Estimated by a model fitted to DFT

baddeleyite-type HfO2, Ca_Hf–Ca_Hf by surrogate HSE06 → association energy ((Ca_Hf-Ca_Hf)^{4-} from Ca_Hf^{2-} + Ca_Hf^{2-}, positive if bound) -0.78 eV
monoclinic ZrO2, vanadium interstitial next to the cobalt interstitial by ML-HSE06 → association energy (Fermi level at the host's own trapped hole's level, positive if bound) -1.2 eV
3C-SiC (F-43m, No. 216), Sn_Si–C_Si by ML-estimated HSE06 → association energy (p-type limit, EF = Ev, positive if bound) 0.16 eV
hexagonal GaN, C_i–Mn_Ga by ML-predicted HSE06 → association energy (neutral defects, positive if bound) 1.91 eV
InGaZnO4 (P2/m), Sn on Ga's site next to interstitial Li, an ordered alloy by ML-HSE06 → association energy ((Sn_Ga-Li_i)^{2+} from Sn_Ga^{+} + Li_i^{+}, positive if bound) -0.34 eV
cubic GaAs, Ta_Ga–Ga_As by ML-HSE06 → association energy ((Ga_As-Ta_Ga)^{-} from Ga_As^{2-} + Ta_Ga^{+}, positive if bound) 1.17 eV
C (Fd-3m), Sn on C's site next to interstitial O by ML-predicted HSE06 → association energy ((Sn_C-O_i)^{+} from Sn_C^{0} + O_i^{0} + h⁺, positive if bound) 1.04 eV
corundum (Al2O3), Cd_Al–C_Al by estimated HSE06 → association energy ((C_Al-Cd_Al)^{3+} from C_Al^{2+} + Cd_Al^{+}, positive if bound) 0.58 eV
diamond cubic Si (Fd-3m, No. 227), H_i–Co_i by ML-estimated HSE06 → association energy (EF = Ev + Eg/2, positive if bound) 0.81 eV
BN (F-43m), Ge on B's site next to interstitial vanadium (V, which isn't a vacancy) by ML-predicted HSE06 → association energy ((Ge_B-vanadium_i)^{0} from Ge_B^{+} + vanadium_i^{-}, positive if bound) 2.51 eV
beta-Ga2O3, Ga_i–Ti_Ga by ML-predicted HSE06 → association energy ((Ti_Ga-Ga_i)^{4+} from Ti_Ga^{+} + Ga_i^{3+}, positive if bound) -0.92 eV